Estimated by a model fitted to DFT

crystal, symmetry, case, functional, result
diamond, -, nearest-neighbor pair of tin at a carbon site and indium at a carbon site, ML-predicted HSE06, binding energy (positive if they attract) (In_C(0) + Sn_C(0) → In_C–Sn_C(0)) -0.02 eV
zinc-blende indium monophosphide, "F-43m, #216", complex of substitutional molybdenum on the indium site and a vanadium interstitial, estimated HSE06, "E_bind (Mo_In^{×} + vanadium_i^{•} ⇌ (Mo_In-vanadium_i)^{•}, positive means attraction) 0.97 eV"
wurtzite GaN, P63mc, C replacing a N atom next to I in place of one N atom, surrogate HSE06, binding energy when E_F lies at the conduction band's bottom 0.53 eV
silicon, -, Zn occupying one Si site directly beside the Ag-on-Si substitution, ML-predicted HSE06, pair binding energy for a Fermi level at mid-gap 1.69 eV
beta-Ga2O3, -, N interstitial directly beside Al substituting for Ga, ML-HSE06, binding energy (positive if they attract) (Al_Ga(0) + N_i(+2) → Al_Ga–N_i(+2)) 0.05 eV
"crystalline InGaZnO4, with Ga and Zn ordered in rows", -, complex of Sc occupying one Zn site and one La atom in place of a host Zn atom at nearest-neighbour separation, ML-HSE06, binding energy (positive if they attract) (between neutral defects) -0.15 eV
monoclinic HfO2, P21/c, complex of As substituting for Hf and one Al atom in place of a host Hf atom at nearest-neighbour separation, surrogate HSE06, fixed-charge binding energy (q = 0) 0.58 eV
BN, F-43m, Be substituting for B in the first coordination shell of As at a site normally held by N, ML-predicted HSE06, binding energy (positive if they attract) (As_N(0) + Be_B(-1) → As_N–Be_B(-1)) -0.43 eV
α-quartz GeO2, -, nearest-neighbor pair of S at an O site and C substituting for Ge, ML-HSE06, pair binding energy (C_Ge(0) + S_O(0) → C_Ge–S_O(0)) 0.92 eV
2H-MoS2, P63/mmc, nearest-neighbour configuration of a single Co interstitial and a single F atom replacing S, ML-predicted HSE06, binding energy at E_F = mid-gap 0.3 eV
Ge-I, -, pair made of vanadium at a substitutional site and Cu at an interstitial site, estimated HSE, binding energy Eb (energy released on pairing) for neutral pair from neutral constituents 1.45 eV
zinc-blende GaAs, F-43m, nearest-neighbour configuration of Zr at a site normally held by Ga and B occupying one Ga site, ML-estimated HSE06, "binding energy, neutral complex from neutral partners 0.03 eV"